Estimates, from a fitted model

Columns: ML-estimated elastic constant C44 [GPa]; ML-estimated bulk modulus K [GPa]; ML-estimated Debye temperature θ_D [K]; ML-estimated hardness [GPa]
Ho3P3Pt2O14 is 53, 112, 369, 8
HoCaO3 is 57, 120, 420, 6.2
PAu3 is 18.0, 99, 148, 2.2
Pt0.99Mg0.01 is 81, 287, 238, 0.64
K3GaO3 is 17.1, 45.9, 311, 2.2
Cs3LiCr2O8 is 10.6, 25.7, 224, 2.1
Sc4W5O18 is 79, 205, 514, 11
SrAu2F8 is 10.7, 20.9, 165, 1.6
Cu0.95Ni0.05 is 73, 144, 351, 3.2
Fe1.45Ni2.55 is 116, 177, 445, 1.6
Zr6Na7F31 is 18.3, 38.1, 336, 2.4
SeMg2 is 24.3, 47.0, 328, 1.6
Fe3As0.02P0.98 is 82, 161, 406, 7.6
Cr6N5 is 167, 262, 710, 20
Mn0.94Cr0.06 (space group Fm-3m) is 118, 135, 444, 6.4
RuGe2 is 93, 169, 444, 7.3